Machine-learned estimates follow: all values approximate what the named method would give, and none is a calculation or measurement. Some random noise has been added.

This section concerns a Fe substitutional on Si adjacent to a Bi substitutional on Si in zinc-blende Si₀.₅Ge₀.₅ (ordered arrangement of the alloy atoms), whose binding energy (positive if bound) for neutral pair from neutral constituents in ML-estimated HSE06 is 1.64 eV.
For Au_Si-O_Si in Si, ML-estimated HSE06 gives the binding energy for neutral pair from neutral constituents (positive if bound) as 1.4 eV.
[ML-estimated HSE06] The interstitial trapping energy (energy before capture minus energy after, neutral charge states throughout) for an interstitial Pt atom attached to the dopant-decorated vacancy BeV in diamond-cubic Ge (Fd-3m) is 4.41 eV.
What does ML-estimated HSE06 give for the binding energy of the complex for neutral defects (positive if bound) of a germanium vacancy adjacent to the oxygen interstitial in zinc-blende SiGe (F-43m, alloy in an ordered configuration)? 2.0 eV.
The ML-estimated HSE06 prediction for the incremental binding energy (separate cluster and interstitial minus the combined complex, all neutral) of Al at an interstitial site attached to the Sn2V cluster in α-Ge is 4.35 eV.
Entry for a Fe interstitial complexed with a H interstitial in germanium (Ge): ML-estimated HSE06 binding energy (positive if they attract) (between neutral defects) = 1.8 eV.
ML-estimated HSE06 predicts the pair binding energy for neutral pair from neutral constituents (positive means attraction) for the complex formed by substitutional Sb and a Co interstitial defect in diamond-cubic Ge to be 0.4 eV.
The association energy (energy released on pairing) for neutral defects obtained with ML-estimated HSE06 for a $\mathrm{Na_{Ge}}$-$\mathrm{B_{i}}$ pair in diamond-cubic germanium (Fd$\bar{3}$m, #227) is 4.2 eV.
Modelling the Au interstitial added to a cluster of three N substituted next to a vacancy in diamond-cubic Ge (Fd-3m) with ML-estimated HSE06, one finds that the neutral-interstitial binding energy is 3.1 eV.
Entry for the vacancy-dopant cluster AsPV in diamond cubic elemental silicon: ML-estimated HSE06 total association energy (energy released when the vacancy and all dopants come together, all species neutral) = about 3.4 eV.
